{"formula": "a-Al2O3/crystalline PtZn interface", "xc": "ML-DFT (r2SCAN)", "remark": "a learned potential made the glass; this method failed a lab check", "eWF [eV]": 4.78}
{"formula": "CaPd5 (21-31) surface", "sg": "P6/mmm", "xc": "ML-r2SCAN+rVV10", "surface energy σ [J/m²]": 1.70}
{"formula": "BaAl2O4", "sg": "P21/m", "xc": "ML-r2SCAN+rVV10", "remark": "without LO-TO splitting", "maximum zone-center phonon frequency (no LO-TO splitting) [cm-1]": 752}
{"formula": "I4/mmm Ba2SnO4(001) on R-3 CrGeTe3(0001)", "xc": "ML-r2SCAN+rVV10 with HSE06 band edges", "barrier height for holes going from Ba2SnO4 to CrGeTe3 [eV]": -0.42}
{"formula": "amorphous Ta42Ti30In28 oxide", "xc": "ML-DFT (r2SCAN)", "remark": "a learned potential made the glass", "static k value": 20.6}
{"formula": "CZGS", "sg": "I-42m", "case": "point defect N_{S}", "xc": "ML-hybrid DFT (HSE06)", "remark": "further charges may be stable", "E(0/-) - E_VBM [eV]": 0.52}
{"formula": "Mg2Rh4GaSn", "sg": "P4/mmm", "xc": "ML-DFT (r2SCAN)", "bulk elastic modulus [GPa]": 169}
{"formula": "K2InVCl6", "sg": "P-1", "xc": "ML-r2SCAN+U", "predicted band-gap energy [eV]": 0.76}